Estimated by a model fitted to DFT

compound & symmetry & system & method & remark & energy of the +5/+3 transition above the valence band top [eV] \\
\hline
monoclinic HfO2 & P21/c & nearest-neighbour pair of one As atom in place of a host Hf atom and S at a site normally held by O & estimated HSE06 & shallow levels aren't counted & 1.38 \\